Values estimated by a neural network for known or invented materials (not first-principles results)

[ML-r2SCAN+rVV10 with HSE06 band edges] scheelite-type YLF(112) covered by iridium(001): electron injection barrier = 4.86 eV
[ML-r2SCAN+U] aluminum orthoborate (space group C2/c): predicted E_gap = 7.20 eV
[ML-HSE06] Al4Ge2SeS (space group I-4): predicted E_gap = 1.68 eV
[ML-r2SCAN] Ca2Pt3Cu (space group P63/mmc), Ca–Pt exchange defect, charge: 0: total energy change on exchanging the positions of two nearby atoms = 2.89 eV
[ML-r2SCAN] CaMgCu4O4 (space group C2/c): static dielectric constant ε_0 = 11.0
[ML-HSE06] RbGe2TeS2 (space group C2221): predicted E_gap = 1.63 eV
[ML-r2SCAN+rVV10] Na8Sb2Se (space group P-1): effective mass (holes) = 0.90 mₑ
[ML-HSE06] LiSr2ReN4 (space group P21/m), N_i (remark: further charges may be stable): (0/+1) thermodynamic transition level above the valence band edge = 1.43 eV
[ML-r2SCAN+rVV10] Y(0001) on NiSi(111) (MnP structure) (remark: this method failed a lab check): interface separation energy = 3.64 J/m²
[ML-r2SCAN] Mg9Si2Se3O10 (space group P2), neutral O vacancy, O-rich: energy of formation = 6.14 eV
[ML-r2SCAN+U and PBEsol+U] Ra6LaTi5Mo2O20 (space group C222): high-frequency dielectric constant ε_∞ = 7.22
[ML-HSE06] Pb2Sr6Mn3Co5O24 (space group P2): predicted E_gap = 0.05 eV
[ML-r2SCAN] CaPt on amorphous SiO2 (remark: a learned potential made the glass): unrelaxed work of separation = 1.70 J/m²
[ML-r2SCAN+rVV10 with HSE06 band edges] Fm-3m silver(111)/R-3c chromia(0001) Schottky contact (remark: this method failed a lab check): electron injection barrier = 2.02 eV
[ML-r2SCAN] Ba2CuN2 (space group I4/mmm), V_N^{×}, N-rich: energy of formation = 0.13 eV
[ML-r2SCAN+rVV10] Ni2SbV2 bilayer (remark: this method failed a lab check): separation energy per unit area = 0.410 J/m²